silicon strontium aluminum titanium oxide glass (Si0.42Sr0.36Al0.16Ti0.06O1.56); an ML model of a learned potential; density: 3.31 g/cm³
crystalline V3Ir on top of ZrO2; ML-DFT (r2SCAN) (remark: a learned potential made the glass; this method failed a lab check); effective work function: 3.95 eV